ML-r²SCAN+rVV10 gives TlLaS$_{2}$ (R$\bar{3}$m) (remark: without LO-TO splitting) an ω$_{max}$(Γ) of 250 cm⁻¹.

ML-r2SCAN meta-GGA predicts that Li$_{3}$MgHfNb$_{3}$W$_{4}$O$_{24}$ (Pmm2) (remark: without LO-TO splitting) has an ω$_{max}$(Γ) of 969 cm⁻¹.

ML-r2SCAN meta-GGA predicts that MgAl$_{2}$SiO$_{6}$ (P2$_{1}$/c) (remark: without LO-TO splitting) has an ω$_{max}$(Γ) of 930 cm⁻¹.

ML-r2SCAN meta-GGA predicts that Mn$_{3}$Ir (P6$_{3}$/mmc) (remark: without LO-TO splitting) has an ω$_{max}$(Γ) of 270 cm⁻¹.